At the ML-r²SCAN+rVV10 level, a-Si0.66Al0.28P0.06O1.89 (remark: a learned potential made the glass) shows an E_form of -2.96 eV per atom. According to ML-r²SCAN+rVV10, monoclinic C8H8IVO2 (space group P2_1, monoclinic) has an electron effective mass m* of 15.1 mₑ. At the ML-r2SCAN meta-GGA level, a (21-31) slab of hexagonal CaRh3Si2 (space group P6/mmm, hexagonal) shows a surface energy γ of 1.81 J/m2. At the ML-r²SCAN+rVV10 level, an Al(111) contact to 1L-ZrS3 shows an unrelaxed W_sep of 0.42 J/m2. According to an ML model of a learned potential, amorphous Sb88Sc12 oxynitride with 33% N has a mass density ρ_m of 5.09 g/cm^3. According to ML-r2SCAN meta-GGA, tetragonal Mg2FePt2 (space group I4/m, tetragonal) has a bulk modulus B of 120 GPa. At the ML-r²SCAN+rVV10 with HSE06 band edges level, Ni(111) on sinoite-type Si2N2O(010) shows a φ_Bn of 4.25 eV. At the ML-r²SCAN+rVV10 level, Ga3AlP4 (space group I-42m) (temperature: 300) shows an average lattice thermal conductivity κ_L at 300 K without isotope scattering (Boltzmann transport equation, r2SCAN) of 61 W/(m K). According to ML-QSGW, monoclinic Li4Y2SnHgTe8 (space group Cm, monoclinic) has an estimated VBM–CBM gap of 1.52 eV. At the ML-r²SCAN with HSE06 band edges level, W_Nb in triclinic Sr2Bi3Nb3O14 (space group P-1, triclinic) (remark: further charges may be stable) shows an E(+/0) - E_VBM of 3.14 eV. At the ML-HSE06 hybrid DFT level, a (100) slab of orthorhombic zinc zirconate (ZnZrO3) (space group Pnma, orthorhombic) (from the bulk band edges) shows an ionization potential of 7.73 eV. According to ML-r²SCAN+rVV10, bilayer SnPHO3 (remark: this method failed a lab check) has a work of separation W_sep of 0.320 J/m2. At the ML-r2SCAN meta-GGA level, the (100) surface of CdZn4O5 (space group Pmn21) shows a surface energy γ of 1.06 J/m2. According to an ML model of the study of adsorption in HSE06+D4 (starting from r²SCAN's structures), a (110) slab of tetragonal MgZn6GaAu6 (space group P4mm, tetragonal) has a H* adsorption energy ΔE_ads (hybrid DFT, HSE06+D4) of -0.04 eV. At the ML-r2SCAN meta-GGA level, hexagonal Li16Al2NiIr (space group P6_3/mmc, hexagonal) shows an E_form of -0.08 eV per atom. According to ML-HSE06 hybrid DFT, Cs_Hf in orthorhombic CsCuHfS3 (space group Pnma, orthorhombic) (remark: further charges may be stable) has an E(+/0) - E_VBM of 0.13 eV. At the ML-r²SCAN+rVV10 level, a ZrC(100) contact to 1L-HfS2 shows an unrelaxed W_sep of 0.76 J/m2. At the ML-r2SCAN meta-GGA level, the (112) surface of Au5B3 (space group I4/mcm) shows a surface energy γ of 0.62 J/m2. At the ML-r²SCAN+rVV10 level, amorphous Zr97Te3 oxynitride with 66% N (remark: a learned potential made the glass) shows a modulus of elasticity of 149 GPa. According to ML-r²SCAN+U+rVV10, hexagonal CuRuO3 (space group P6_3/m, hexagonal) has an E_form of -0.89 eV per atom. According to ML-HSE06 hybrid DFT, a (100) slab of tetragonal KSbBrF3 (space group I-42m, tetragonal) (from the bulk band edges) has an ionization potential of 6.84 eV. At the ML-r²SCAN+rVV10 with HSE06 band edges level, O_S in orthorhombic bismuth sulphide (Bi2S3) (space group Pnma, orthorhombic) (remark: further charges may be stable) shows an acceptor ionization energy (0/-) of 2.05 eV. According to ML-r²SCAN+D3, triclinic KRb(HNO3)4(NO3)2 (space group P1, triclinic) has an estimated VBM–CBM gap of 3.53 eV. At the ML-G0W0 with spin-orbit coupling level, monoclinic LuSi2SbO7 (space group C2/m, monoclinic) shows an estimated VBM–CBM gap of 5.91 eV. According to ML-r²SCAN+rVV10 and HSE06, hexagonal Mo3Te4Se2 (space group P-6m2, hexagonal) has a static ε_r of 14.3. At the ML-HSE06 hybrid DFT level, interstitial Au in Au2O(SO3)2 (space group Pba2) (remark: further charges may be stable) shows an E(+/0) - E_VBM of 2.15 eV. According to ML-r2SCAN meta-GGA, tetragonal SrPdPtTa2 (space group P4/nmm, tetragonal) has an estimated VBM–CBM gap of 0.00 eV. According to ML-r2SCAN meta-GGA, Na2CuAs (space group Cmcm) has an electron effective mass m* of 0.28 mₑ. According to ML-r²SCAN+rVV10, a-Al0.74Ta0.24Li0.02O1.72 (remark: a learned potential made the glass) has a modulus of elasticity of 138 GPa. At the ML-r²SCAN+rVV10 with HSE06 band edges level, a cubic Fe(110)/zinc-blende ZnTe(110) Schottky contact (remark: this method failed a lab check) shows a φ_Bn of 0.71 eV. At the ML-r²SCAN+rVV10, from the Fermi surface level, In2Te (space group Fm-3m) shows a ⟨ω_p⟩ of 4.87 eV. According to ML-r²SCAN+rVV10, monoclinic CuAuF5 (space group C2/c, monoclinic) has an electron effective mass m* of 4.7 mₑ.